Estimates, from a fitted model

# ML-estimated high-frequency dielectric constant; ML-estimated volume per atom [Å³]
IrI₃ 7.2, 32.2
I<sub>2</sub>O<sub>7</sub> 3.9, 14.39
SeF<sub>6</sub> (selenium hexafluoride) 1.9, 14.77
Al0.48B0.16In0.13Ga0.23N 4.6, 10.69
magnesium tantalum cobalt oxide Mg<sub>3</sub>Ta<sub>2</sub>CoO<sub>9</sub> 3.9, 10.67